According to ML-r2SCAN+rVV10 with HSE06 band edges, rhombohedral KSmS2 (0001) covered by cubic Pd (110), lattice match 2 (remark: this method failed a lab check; 4f levels left out) has an n-SBH of 2.40 eV.
At the ML-r2SCAN+U+rVV10 level, TlO2Cl8 [C2/m] shows a hole effective mass mp* of 4.1 m₀.
According to ML-optB86b-vdW, TeI3Cl [Pmn2_1] has an E_form of -0.17 eV per atom.
According to ML-r2SCAN+rVV10, Tl2ZnSnS4 [I-42m] has a G-modulus of 17.4 GPa.